Machine-learning estimates, not calculations

Task: estimate the ML-estimated HSE result for Zr diffusing interstitially in ZnTe (+2 charge state).
Answer: migration barrier 1.6 eV

Task: estimate the estimated HSE result for a vacancy of In next to interstitial Co in bixbyite In2O3 [Ia-3].
Answer: binding energy (neutral pair from neutral constituents, positive means attraction) 4.15 eV

Task: estimate the ML-predicted HSE result for V_{C}-Cl_{C} in 3C-SiC.
Answer: binding energy (neutral pair from neutral constituents, positive means attraction) 1.94 eV

Task: estimate the ML-estimated HSE result for Lu_{Al}-Hf_{Al} in AlN (remark: shallow levels aren't counted).
Answer: acceptor ionization energy (0/−) 5.15 eV

Q: What does ML-predicted HSE give for Mn_{Zn}-F_{O} in ZnO?
A: The binding energy (p-type limit, E_F = E_v, positive means attraction) is -0.75 eV.

Q: What does estimated HSE give for Na_{i}-Ag_{B} in zinc-blende BAs?
A: The binding energy (neutral pair from neutral constituents, positive means attraction) is 2.16 eV.

Task: estimate the surrogate HSE result for C on O's site next to interstitial Cl in beta-Ga2O3 [C2/m] (remark: shallow levels aren't counted).
Answer: donor ionization energy (+/0) 1.06 eV

Q: What does estimated HSE give for Sc_{W}-B_{W} in 2H-WS2 [P63/mmc, no. 194]?
A: The binding energy ((B_{W}–Sc_{W})^{3-} formed from B_{W}^{-} + Sc_{W}^{2-}, positive means attraction) is -0.34 eV.

Task: estimate the ML-HSE result for W_{Zr}-As_{Zr} in monoclinic ZrO2.
Answer: binding energy (E_F = E_v + E_g/2, positive means attraction) 0.2 eV

Task: estimate the estimated HSE result for Mn_{i}-Cu_{Al} in theta-Al2O3 (remark: shallow levels aren't counted).
Answer: transition level ε(2+/+) measured from the VBM 1.28 eV

Q: What does ML-HSE give for F_{i}-Na_{Sn} in rutile SnO2?
A: The binding energy (E_F = E_v + E_g/2, positive means attraction) is 0.98 eV.

Q: What does ML-estimated HSE give for Zr_{Si}-C_{N} in Si2N2O [Cmc21, no. 36] (remark: shallow levels aren't counted)?
A: The transition level ε(−/2−) measured from the VBM is 6.55 eV.

Q: What does ML-HSE give for S_{N}-P_{N} in hexagonal BN?
A: The binding energy (neutral pair from neutral constituents, positive means attraction) is 0.17 eV.

Task: estimate the ML-predicted HSE result for O_{i}-Mg_{Si} in Si.
Answer: binding energy (n-type limit, E_F = E_c, positive means attraction) 0.11 eV

Task: estimate the estimated HSE result for Re on Si's site next to interstitial F in HfSiO4 [I41/amd] (remark: shallow levels aren't counted).
Answer: transition level ε(2+/+) measured from the VBM 2.6 eV

Task: estimate the ML-estimated HSE result for Mn_{i}-Sb_{Al} in AlAs.
Answer: binding energy ((Sb_{Al}–Mn_{i})^{3+} formed from Sb_{Al}^{2+} + Mn_{i}^{+}, positive means attraction) -0.68 eV

Task: estimate the surrogate HSE result for Li_{i}-Sn_{Ga} in GaAs.
Answer: binding energy (neutral pair from neutral constituents, positive means attraction) -0.05 eV

Q: What does ML-HSE give for N_{i}-K_{i} in tetragonal GeO2?
A: The binding energy (p-type limit, E_F = E_v, positive means attraction) is -0.58 eV.

Task: estimate the surrogate HSE result for Fe_{i}-Sn_{In} in InGaZnO4 [P2/m, no. 10] (an ordered alloy) (remark: shallow levels aren't counted).
Answer: transition level ε(2+/+) measured from the VBM 2.41 eV

Task: estimate the estimated HSE result for Ti_{W}-Cd_{W} in 2H-WSe2 (remark: shallow levels aren't counted).
Answer: acceptor ionization energy (0/−) 0.21 eV

Q: What does estimated HSE give for Ti_{C}-Mo_{C} in cubic diamond (C) (remark: shallow levels aren't counted)?
A: The acceptor ionization energy (0/−) is 4.31 eV.

Q: What does estimated HSE give for N_{i}-H_{i} in HfO2 [Pca21, no. 29]?
A: The binding energy ((H_{i}–N_{i})^{3+} formed from H_{i}^{+} + N_{i}^{2+}, positive means attraction) is -0.12 eV.

Task: estimate the ML-estimated HSE result for H_{i}-Al_{In} in InP.
Answer: binding energy (n-type limit, E_F = E_c, positive means attraction) 0.21 eV

Q: What does ML-HSE give for Si_{Cu}-Li_{Cu} in Cu2O [Pn-3m, no. 224] (remark: shallow levels aren't counted)?
A: The acceptor ionization energy (0/−) is 1.86 eV.

Q: What does ML-estimated r²SCAN give for Re migration by the vacancy mechanism in BeO [P63mc] (wurtzite, on Be's site, paired with a vacancy of Be, charge -2)?
A: The migration barrier is 2.45 eV.

Q: What does ML-HSE give for V_{N}-Y_{Ga} in GaN (remark: shallow levels aren't counted)?
A: The transition level ε(2+/+) measured down from the CBM is 2.71 eV.

Task: estimate the ML-estimated HSE result for H_{i}-V_{O} in alpha-quartz SiO2.
Answer: binding energy ((V_{O}–H_{i})^{+} formed from V_{O}^{0} + H_{i}^{+}, positive means attraction) 0.99 eV

Task: estimate the estimated HSE result for Sb_{Y}-N_{O} in cubic Y2O3 [Ia-3, no. 206].
Answer: binding energy ((N_{O}–Sb_{Y})^{3-} formed from N_{O}^{-} + Sb_{Y}^{2-}, positive means attraction) 0.01 eV

Task: estimate the estimated HSE result for S_{Ge}-Cu_{Si} in zinc-blende SiGe (an ordered alloy) (remark: shallow levels aren't counted).
Answer: transition level ε(+/0) measured from the VBM 0.13 eV

Q: What does estimated r²SCAN give for B diffusing interstitially in YF3 [Pnma, no. 62] (orthorhombic, +3 charge state)?
A: The migration barrier is 1.01 eV.

Q: What does surrogate HSE give for Sn on Ge's site next to interstitial F in diamond-cubic Ge [Fd-3m]?
A: The binding energy ((Sn_{Ge}–F_{i})^{+} formed from Sn_{Ge}^{0} + F_{i}^{+}, positive means attraction) is -0.02 eV.

Task: estimate the ML-predicted HSE result for Sc_{Hf}-Ga_{Hf} in HfZrO4 [Pc, no. 7] (an ordered alloy).
Answer: binding energy ((Ga_{Hf}–Sc_{Hf})^{+} formed from Ga_{Hf}^{+} + Sc_{Hf}^{0}, positive means attraction) 0.88 eV